Na10Pu2Tl3Au5S10 (space group C2/m) was studied in ML-r2SCAN+rVV10, where its magnetic moment per atom equals 0.014 μB/atom.
Within ML-r²SCAN, Sr5Al2N4 (space group Cmce) is found to have a magnetic moment per atom of 0.000 μB/atom.